Crystal & Functional & Interface energy [J/m²] \\
\hline
YAu on AlGaSb2(001) & ML-DFT (r2SCAN) & -0.1 \\
PdSn$_{4}$/InAlAs$_{2}$(001) Schottky contact & ML-DFT (r2SCAN) & 0.6 \\
HfSn/CdTe(001) Schottky contact & ML-DFT (r2SCAN) & 0.3 \\
Mg$_{2}$Au/Si(111) Schottky contact, with interfacial C & ML-DFT (r2SCAN) & 0.9 \\
Zr$_{5}$Pb$_{3}$/β-Ga$_{2}$O$_{3}$(100) Schottky contact & ML-DFT (r2SCAN) & -3.0 \\
Rh on SiGe(110) & ML-DFT (r2SCAN) & -3.3 \\
Fe$_{2}$B/GaSb(110) Schottky contact & ML-DFT (r2SCAN) & 2.3 \\
Ru$_{2}$Si/InGaAs$_{2}$(001) Schottky contact & ML-DFT (r2SCAN) & 1.1 \\
ScZn on AlGaAs2(001) & ML-DFT (r2SCAN) & -0.5 \\
YPt$_{3}$/GaAs(001) Schottky contact & ML-DFT (r2SCAN) & 0.2 \\
Nb$_{3}$Ir/Si(110) Schottky contact, with interfacial Au & ML-DFT (r2SCAN) & 0.5 \\
VB/ZnTe(110) Schottky contact & ML-DFT (r2SCAN) & 2.3 \\
IrGe/SiGe(001) Schottky contact & ML-DFT (r2SCAN) & 0.6 \\
Pt$_{2}$Ga$_{3}$/InAlP$_{2}$(001) Schottky contact & ML-DFT (r2SCAN) & 0.8 \\
Er$_{2}$Pt/Cd$_{2}$SeTe(001) Schottky contact & ML-DFT (r2SCAN) & -1.2 \\
MgGa2 on Si(110), with segregated Ti & ML-DFT (r2SCAN) & 0.5 \\
TiC/BP(110) Schottky contact & ML-DFT (r2SCAN) & 1.1 \\
Gd$_{3}$Si$_{5}$/AlGaN$_{2}$(000$\bar{1}$) Schottky contact & ML-DFT (r2SCAN) & 0.4 \\
LuSi/ZnS(110) Schottky contact & ML-DFT (r2SCAN) & -1.2 \\
Pd$_{2}$Si/SiGe(001) Schottky contact & ML-DFT (r2SCAN) & 1.0 \\
LaRh2 on GaN(000-1) & ML-DFT (r2SCAN) & 1.0 \\
RuB$_{2}$/ZnO(000$\bar{1}$) Schottky contact & ML-DFT (r2SCAN) & 0.6 \\
HfGe/AlGaSb$_{2}$(001) Schottky contact & ML-DFT (r2SCAN) & 0.9 \\
Fe$_{3}$Si/CdZnTe$_{2}$(001) Schottky contact & ML-DFT (r2SCAN) & 2.1 \\